Please note that all values here are machine-learned estimates of the indicated method's results, not actual calculations or measurements. Some random noise has been added.

Next is the Cl interstitial added to a vacancy decorated with three Ga on adjacent substitutional sites in diamond cubic elemental silicon (#227) (remark: all defects neutral), where surrogate DFT-HSE06 puts the binding energy of the added interstitial at 4.92 eV.
The surrogate DFT-HSE06 functional places the E_b (neutral defects, energy released on pairing) for substitutional Sb on the Si site paired with substitutional W on the Ge site in zinc-blende SiGe (long-range-ordered alloy) at 1.6 eV.
The table lists the surrogate DFT-r2SCAN interfacial segregation energy (energy at the preferred interface site, taking the semiconductor interior as zero) for a substitutional P atom at the silicon(100) face beneath a layer of bismuth (remark: an idealized interface) as about -0.5 eV.
As for the (Ru_Ge–Cu_Ge) defect complex in α-quartz germanium dioxide (P3121, No. 152), the binding energy (energy cost of separating the pair) for neutral defects with surrogate DFT-HSE06 comes out at 2.3 eV.
System: a single Ru interstitial at the rhenium/silicon(100) interface (remark: an idealized interface); functional: surrogate DFT-r2SCAN; interfacial dopant segregation energy: -2.2 eV.
The surrogate r2SCAN+rVV10 result for the relaxed interfacial work of separation of the gold(111)/TiO2-terminated strontium titanate (001) (cubic perovskite type) stack with 12.1 atoms of Mg per square nanometre between the layers (remark: this method failed a lab check: a work of adhesion's change between two substrates) is 1.55 J m⁻².
With exchange and correlation described by surrogate DFT-HSE06, the E_bind (isolated defects minus complex) for neutral pair from neutral constituents for Br on O's site next to interstitial Ag in MgO (Fm-3m) is -0.24 eV.
Evaluating the association energy for neutral pair from neutral constituents (positive means attraction) for Pt on Ga's site next to interstitial Fe in zinc-blende GaSb (F-43m) with surrogate DFT-HSE06 gives about 1.05 eV.
What does surrogate DFT-r2SCAN give for the segregation energy (best interface site versus semiconductor bulk, negative values favour pile-up) of the Sb-on-Si substitution at the junction of Ti0.8B0.2O1.63N0.18 and SiGe(100) (remark: an idealized interface; a learned potential made the glass)? -0.52 eV.
The surrogate DFT-HSE06 prediction for the total complex binding energy (summed formation energies of the neutral constituents minus that of the neutral cluster) of the vacancy-centred ZnBi3V cluster in diamond-cubic Ge (Fd3̄m, No. 227) is 6.0 eV.
Checked the surrogate DFT-HSE06 binding energy (neutral pair from neutral constituents, positive if bound) for the Sb–Cu complex (Sb(Ge)–Cu(Ge)) in diamond-cubic Ge and got about 1.2 eV.
At the surrogate DFT-r2SCAN level, the interfacial dopant segregation energy for the erbium monosilicide/silicon(110) interface with Ga on the Si sublattice (remark: an idealized interface) is -0.8 eV.
With surrogate DFT-HSE06, the pair binding energy for neutral pair from neutral constituents (positive if bound) for H on Ge's site next to Zr on Ge's site in zinc-blende SiGe (F-43m, an ordered alloy) is about 2.66 eV.
Our surrogate DFT-HSE06 estimate of the association energy (neutral defects, positive = bound) for interstitial Mo next to interstitial Zn in zinc-blende GaSb (F-43m) is 1.0 eV.
Estimated interfacial work of separation (both surfaces relaxed, impurity retained by the one that binds it more strongly) for the cadmium(0001)/TiO2-terminated barium titanate (001) (cubic perovskite type) boundary decorated with H at a dose of 1.2e15 cm^-2 (remark: not checked against measurements) (surrogate DFT-r2SCAN): about 0.0 J m⁻².
For Ni on Si's site next to Pt on Si's site in diamond cubic Si (Fd-3m), the surrogate DFT-HSE06 complex binding energy (energy released on pairing) for neutral pair from neutral constituents is about 0.70 eV.
The surrogate r2SCAN+rVV10 number for the relaxed work of separation of the interface between rhodium(111) and magnesium oxide (110) (rock salt type) containing 4.0e14 O atoms per square centimetre (remark: this method failed a lab check: a work of adhesion's change between two substrates) is 2.0 J m⁻².
The surrogate r2SCAN+rVV10 relaxed work of separation (impurity left on the energetically preferred surface) for Nb-terminated niobium diboride (0001) (aluminium diboride type) covered first with 6.9 atoms of O per square nanometre and then with aluminum(111) (remark: this method has passed no lab check, and failed one on pairs that react) is 2.0 J m⁻².
